ML estimates for possibly hypothetical materials (not calculations).

zinc sulfide (001) covered by MgGa2
functional: ML-r2SCAN
interfacial energy γ: -0.1 J/m2